Estimated by a model fitted to DFT

## I4̄3d Sc₄C₃(100)/Pca2₁ ZrO₂(100) junction
ML-estimated r2SCAN+rVV10 results
work of separation: 2.4 J/m^2

## P6₃/mmc Sr(101̄0)/Fm3̄m CoSi₂(110) junction
ML-estimated r2SCAN+rVV10 results
work of separation: 2.3 J/m^2

## I4/mmm Hf₃Te₂(001)/Pm3̄n V₃Sb(100) junction
ML-estimated r2SCAN+rVV10 results
work of separation: 1.3 J/m^2

## Fm-3m LaMg3(110) on R3m GeTe(11-20)
ML-estimated r2SCAN+rVV10 results
remark: this method failed a lab check: work of separation
work of separation: 1.6 J/m^2

## Pm3̄m KZnF₃(110)/I4/mmm K₂HgO₂(001) junction
ML-estimated r2SCAN+rVV10 results
work of separation: 0.3 J/m^2

## Ta-terminated TaN(0001) (ε-TaN structure) with a Nb(110) overlayer
ML-estimated r2SCAN+rVV10 results
remark: this method has passed no lab check, and failed one on pairs that react
work of separation: 5.4 J/m^2

## R3̄ CrI₃(0001)/C2/c BiVO₄(010) junction
ML-estimated r2SCAN+rVV10 results
work of separation: 0.3 J/m^2

## I4/mmm TiGa₃(001)/I4/mcm CuAl₂(101) junction
ML-estimated r2SCAN+rVV10 results
work of separation: 2.6 J/m^2

## Cmcm HfGe₂(010)/P6₃/mmc Pt₂B(0001) junction
ML-estimated r2SCAN+rVV10 results
work of separation: 3.8 J/m^2

## P63mc AlN(10-10) on P4/nmm LaCuOS(101)
ML-estimated r2SCAN+rVV10 results
work of separation: 1.3 J/m^2

## P63/mmc Re(0001) on Pm-3m CsPbF3(110)
ML-estimated r2SCAN+rVV10 results
remark: this method failed a lab check: work of separation
work of separation: 0.8 J/m^2

## La(111) on WC-ended W2C(110) (ζ-Fe2N structure)
ML-estimated r2SCAN+rVV10 results
remark: this method has passed no lab check, and failed one on pairs that react
work of separation: 3.6 J/m^2